| crystal | space group | theory | result |
|---|---|---|---|
| Sr2Ga2Te5 | R-3m | ML-r2SCAN meta-GGA | DOS(E_F) (with SOC) 0.066 per eV per atom |
| VNi14P | Pmmm | ML-r2SCAN meta-GGA | energetic preference for ferromagnetism over the lowest-lying alternative ordering 9 meV per magnetic atom |
| Mg6Cd23GeSe30 | P1 | ML-HSEsol | net spin moment 0.000 μ_B/atom |
| Ba2TeCl2 | Pnma | ML-r2SCAN meta-GGA | estimated fundamental gap including spin–orbit effects 2.28 eV |
| YSc2H2 | P6/mmm | ML-r2SCAN meta-GGA | mean imaginary part of the interband dielectric function from 800 to 2500 nm 24.2 |
| CrGeTe | P2_1/c | ML-r2SCAN meta-GGA | E_form (SOC) -0.11 eV per atom |
| ScCo2Ge | Fm-3m | ML-r2SCAN meta-GGA | reflectance at 550 nm 47.0 % |
| Ca24CrZr5O36 | P-1 | ML-r2SCAN meta-GGA | energetic preference for ferromagnetism over the lowest-lying alternative ordering 1 meV per magnetic atom |
| MgMn2ScC | P4/mmm | ML-r2SCAN meta-GGA | largest magnetic moment from the spin density integrated over an atomic sphere 3.00 μB |
| Sr6RuN5 | Cmcm | ML-r2SCAN meta-GGA | volume dependence of the magnetic moment, ∂ln m/∂ln V 0.24 |
| Mg2Co3Mn | R-3m | ML-r²SCAN+rVV10 | net spin moment 1.283 μ_B/atom |
| K3Mg2USe6 | C2/m | ML-r2SCAN meta-GGA | V/N 27.3 Å^3/atom |